Learned estimates of DFT results for real and hypothetical materials:

Compound  Space group  Functional  Predicted bandgap energy [eV]
tetragonal Sr₂Rh₃AgBi₄  P4̄m2, No. 115  ML-r²SCAN+rVV10  0.00
La4AlTe3  Pm-3m  ML-DFT (r2SCAN)  0.00
Li2Zn2ZrO4  C2/m  ML-DFT (r2SCAN)  0.06
trigonal HgBiP  P3m1, No. 156  ML-r²SCAN+rVV10  0.00
monoclinic Y₂Fe₂NiPtRh₃  C2/m, No. 12  ML-DFT (r2SCAN)  0.00
monoclinic LaSc₃Fe₂Sn₃  C2/m, No. 12  ML-DFT (r2SCAN)  0.00
Zr6AgAl  I4/mmm  ML-DFT (r2SCAN)  0.00
triclinic Cs₂NaCuAg₂Te₃  P1̄, No. 2  ML-r²SCAN+rVV10  1.11
NiRuTaO6  Cmmm  ML-r²SCAN+U  0.70
rhombohedral LaNiPt₂Al₄  R3̄m, No. 166  ML-DFT (r2SCAN)  0.00
orthorhombic Sr₅Al₃  Pnma, No. 62  ML-DFT (r2SCAN)  0.00
hexagonal Ge₂Zn₇  P6̄2m, No. 189  ML-DFT (r2SCAN)  0.00